Estimated by a model fitted to DFT

Task: estimate the ML-r2SCAN+rVV10 result for La(001) on KCl(110) (rock salt structure) (remark: this method failed a lab check: a work of adhesion's change between two substrates).
Answer: interfacial cleavage energy 0.59 J m⁻²

Task: estimate the ML-r2SCAN+rVV10 result for MoB2(01−12) covered by V(110) (remark: this method has passed no lab check, and failed one on pairs that react).
Answer: interfacial cleavage energy 5.36 J m⁻²